Estimates, from a fitted model

ML-estimated Debye characteristic temperature [kelvins]:
Pb$_{5}$Ca: 122
IrGaTa: 258
Ni$_{3}$Mg$_{4}$DyO$_{12}$: 618
PbCsI$_{2}$Cl: 115
Ga$_{8}$Na: 263
Pb0.94Sr0.06Se: 171
Rh1.08Ge0.9Si0.1: 343
CeFeNi5: 357